# Properties predicted by machine learning (not simulated directly)

## Cl6Cs2Po in Fm-3m
ML-r²SCAN+rVV10 results
remark: without LO-TO splitting
highest phonon wavenumber at q = 0 (without LO–TO splitting): 271 cm⁻¹

## AgRu2Y6 in Immm
ML-r2SCAN results
bulk modulus: 63 GPa

## NiBr2 in R-3m, Ni migration by the vacancy mechanism, charge: 2, path: the easiest
ML-r²SCAN+U+rVV10 on a learned potential's paths results
migration energy: 1.0 eV

## amorphous Sb30In7Se47S16
ML-r2SCAN results
remark: a learned potential made the glass
static relative permittivity: 26

## BiMg6Sb in P-6m2
ML-r2SCAN results
predicted band gap: 0.0 eV

## crystalline V3AlN4 on amorphous Al2O3
ML-r2SCAN results
remark: a learned potential made the glass
rigid work of separation: 1.4 J/m2

## HfNb6AlP2 in P-6m2, (11-20) surface
ML-r2SCAN results
E_surf: 2.2 J/m2

## W in Pm-3n, dilute Si dopant
ML-r2SCAN results
solution energy relative to the elemental solute: 0.2 eV

## monolayer h-BN on Fe(100)
ML-r²SCAN+rVV10 results
unrelaxed W_sep: 0.8 J/m2

## Sn in I41/amd, dilute W dopant
ML-r2SCAN results
solution energy relative to the elemental solute: 3.1 eV

## NiTi2O5 in C2/c
ML-r²SCAN+U results
predicted band gap: 2.7 eV

## ScZrVB6 in P-6m2
ML-r2SCAN results
plasma frequency ωp: 3.0 eV

## AsS6Sb3 in Pmn21
ML-r²SCAN+rVV10 results
effective mass of holes: 1.3 m₀

## Cu(I) alloy at 450 K
ML-r2SCAN results
free energy of grain boundary segregation: -1.3 eV

## La2Li6P7YZn3 in P63/mmc
ML-r²SCAN+rVV10 results
modulus of rigidity: 53 GPa

## amorphous Co72B18Bi10
ML-r2SCAN results
remark: a learned potential made the glass
gravimetric density: 9.0 g/cc

## non-crystalline TaBOx (Ta:B = 95:5)
ML-r²SCAN+rVV10 results
remark: a learned potential made the glass
formation energy per atom (E_form): -3.0 eV atom⁻¹

## Cu2Ni9Y(10-11) surface in R-3m
ML-RPBE results
RPBE Ead(OH): -0.9 eV

## Fe13Ge5Ta in P-1
ML-r²SCAN, quasi-harmonic to first order results
mean linear thermal expansion coefficient at 300 K from r2SCAN: 13 10⁻⁶/K

## non-crystalline Ga–Ge–Te (31 at.% Ga, 21 at.% Ge and 48 at.% Te)
ML-r²SCAN+D3 results
remark: a learned potential made the glass
formation energy per atom (ΔEf): -0.2 eV atom⁻¹

## Be2K2Na4O5 in P42/mnm
ML-r2SCAN results
predicted band gap: 3.0 eV

## amorphous Bi50P41Cu9 oxide
ML-r²SCAN with HSE06's shift results
remark: a learned potential made the glass; this method failed a lab check
predicted band gap energy by the Tauc method: 4.1 eV

## Ag2Gd2Np in I4/mmm
ML-r2SCAN results
modulus of rigidity: 24 GPa

## AgAu14Zn in P4/mmm
ML-r2SCAN results
plasma frequency ωp: 7.5 eV